Rough figures, taken from calculations and perturbed at random

approximate DFT (r2SCAN) predicts that diffusion of the Al$_\text{Cd}$-V$_\text{Cd}$ complex in cadmium telluride (space group F$\bar{4}$3m) (zinc-blende, 1- charge state) has a migration barrier (in all three dimensions) of 1.79 eV. approximate hybrid DFT (HSE06) gives S on N's site next to interstitial N in wurtzite AlN (space group P63mc) a binding energy (positive if they attract) (S_N(+1) + N_i(-1) → S_N–N_i(0)) of 0.78 eV. approximate hybrid DFT (HSE06) gives a pair made of a magnesium-site vacancy and a magnesium-site vacancy in rock-salt magnesium oxide (remark: v_Mg–v_Mg(-4) may not be converged) a binding energy (positive if they attract) (Fermi level at the conduction band's bottom) of -1.89 eV. approximate hybrid DFT (HSE06) gives Ga on As's site next to Si on As's site in zinc-blende GaAs (space group F-43m) a transition level above valence band (-2/-3) of 0.78 eV. approximate hybrid DFT (HSE06) gives N on O's site next to N on O's site in hexagonal La2O3 (space group P-3m1) (remark: a level of N_O–N_O may be missing) a binding energy (positive if they attract) (Fermi level at the conduction band's bottom) of -0.35 eV. approximate hybrid DFT (HSE06) predicts that a pair made of a native oxygen interstitial and hydrogen in an interstitial position in baddeleyite-type hafnium oxide has a binding energy (positive if they attract) (Fermi level at mid-gap) of 1.03 eV. approximate hybrid DFT (HSE06) predicts that P on Si's site next to interstitial O in β-Si3N4 (space group P63/m) (remark: the host may rearrange around P_Si–O_i(-3); the host may rearrange around O_i(-2)) has a binding energy (positive if they attract) (P_Si(-1) + O_i(-2) → P_Si–O_i(-3)) of -0.03 eV. approximate hybrid DFT (HSE06) gives B on Si's site next to Zr on Si's site in alpha-quartz SiO2 (space group P3221) (remark: the host may rearrange around B_Si–Zr_Si(+1)) a binding energy (positive if they attract) (B_Si(+1) + Zr_Si(0) → B_Si–Zr_Si(+1)) of 0.79 eV.